Estimates, from a fitted model

Columns: ML-estimated coefficient of linear thermal expansion [×10⁻⁶ K⁻¹]; ML-estimated Debye temperature [kelvins]; ML-estimated highest phonon frequency [cm-1]; ML-estimated melting temperature T_m [K]; ML-estimated formation enthalpy [eV/at.]
Fe4H14O13 16.7 558 3160 700 -1.23
Y2Cu2Pd2O9 8.7 438 653 1600 -1.79
SrCdO2 13.7 383 409 1900 -2.21
YTm4TiNbO12 8.7 454 838 2200 -3.67
GdCaGaO4 9.0 425 709 2000 -3.17
HgC2N3 24.7 171 2353 470 0.51
Pr6Te5O16 12.6 304 678 1700 -2.59
LaPt13 7.9 236 205 2000 -0.19